Machine-learning estimates, not calculations

HfO2 (Pca21), Ca on Hf's site next to Si on Hf's site by ML-estimated HSE06 -> pairing energy for Fermi level at the host's own trapped hole's level (energy released on pairing) 0.74 eV